Properties predicted by machine learning for real and hypothetical materials (not simulated directly):

When KZn2(SO3)Cl3 (P21, #4) is calculated with ML-HSE, the predicted band gap is 5.9 eV. We ran ML-HSE on Mg3MnSe4 (Pmn21, #31) and found that its predicted band gap is 3.6 eV. We ran ML-HSE on ordered Sc0.2Al0.8N (P63mc, #186) and found that its predicted band gap is 4.6 eV. When Ba3Gd2O6 (C2/m, #12) is calculated with an ML model of an optimally tuned hybrid with spin-orbit coupling, the predicted band gap is 4.7 eV. When La2SnS (R-3m, #166) is calculated with ML-HSE, the predicted band gap is 0.0 eV. When RbCdBr3 (Pnma, #62) is calculated with ML-HSE, the predicted band gap is 4.1 eV. We ran ML-GW (G0W0 from HSE06) on BaZn4Cr2HgO9 (I41/amd, #141) and found that its predicted band gap is 3.1 eV. When InScSnO5 (P2/m, #10) is calculated with ML-GW (G0W0 from r2SCAN), the predicted band gap is 4.3 eV. We ran ML-HSE on K4Cd2Te5As2S2 (P21, #4) and found that its predicted band gap is 1.9 eV. When AlP4Se4S4 (P-1, #2) is calculated with ML-evGW0, the predicted band gap is 3.0 eV. We ran ML-HSE on VSSe (P-1) and found that its predicted band gap is 0.4 eV. We ran ML-HSE on Ra2Cd2PdPtO6 (C2/m, #12) and found that its predicted band gap is 2.3 eV. When K10CrCoRh4F30 (Cmc21, #36) is calculated with ML-HSE, the predicted band gap is 1.8 eV. We ran ML-HSE on CoGe4Pt7Rh20 (P2221, #17) and found that its predicted band gap is 0.0 eV. When Rb3NpTe4 (P2/c, #13) is calculated with ML-HSE, the predicted band gap is 0.5 eV. We ran ML-HSE on BaMg7Cd7CuO16 (P-1, #2) and found that its predicted band gap is 2.6 eV. We ran ML-HSE on Ba2La3Tm3Cu3O15 (Pmn21, #31) (remark: 4f levels left out) and found that its predicted band gap is 0.7 eV. We ran ML-HSE on Co2VO5 (Cc) and found that its predicted band gap is 2.1 eV. When ZrWTeO8 (C2, #5) is calculated with ML-DD-r2SCANH with spin-orbit coupling, the predicted band gap is 5.1 eV. We ran ML-HSE on CaLu2H4O2 (I4/mmm, #139) and found that its predicted band gap is 1.6 eV. We ran ML-HSE on MgBi2Nb2O9 (I4/mmm, #139) and found that its predicted band gap is 3.0 eV. We ran ML-HSE06+D3 on ordered BaYInTe1.5S2.5 (P21/c, #14) and found that its predicted band gap is 2.3 eV. We ran ML-GW (G0W0 from r2SCAN) on Li2CuVSe2S2 (Fdd2, #43) and found that its predicted band gap is 2.2 eV. We ran ML-HSE on KAg3Ir2(SO4)6 (P-1, #2) and found that its predicted band gap is 2.4 eV.